Surrogate-model predictions

Crystal	Space group	Case	Method	Result
4H-SiC	-	Au at a Si site paired with a N_i interstitial	ML-HSE06	binding energy of the pair in charge state -2 1.23 eV
wurtzite AlN	P63mc	complex of one Hf atom in place of a host Al atom and a single K interstitial at nearest-neighbour separation	ML-predicted HSE06	E_B (neutral) 1.41 eV